## Cd2SeTe(001) covered by LaZn5
ML-r²SCAN results
interface energy: -0.5 J/m²

## AlN(10-10) covered by ScPt
ML-r²SCAN results
interface energy: 1.3 J/m²

## GaAs(001) covered by Nb3In
ML-r²SCAN results
interface energy: 0.4 J/m²

## β-Ga2O3(-201) covered by PdSi
ML-r²SCAN results
interface energy: -0.3 J/m²

## TiZn2 on ZnSe(110)
ML-r²SCAN results
interface energy: 0.7 J/m²

## V2C on Si(110), with segregated N
ML-r²SCAN results
interface energy: 0.7 J/m²

## ScIn3 on BAs(110)
ML-r²SCAN results
interface energy: 0.6 J/m²

## 4H-SiC(0001) covered by La2Ni3
ML-r²SCAN results
interface energy: 1.0 J/m²